# ML-estimated energy gap of CrBr1.2Cl1.8: 1.64 eV
# ML-estimated energy gap of HgMg3Te4: 1.74 eV
# ML-estimated energy gap of YNaAs2S6: 2.33 eV
# ML-estimated energy gap of KEuH3Pd: 1.23 eV